Crystal, Symmetry, System, Functional, Remark, Formation energy at the VBM for charge state -1 [eV]
Ag2In2Te3S, C2, "Ag vacancy, in the growth that favours it most", ML-r²SCAN+rVV10 with HSE06 band edges, further charges may be stable, 0.82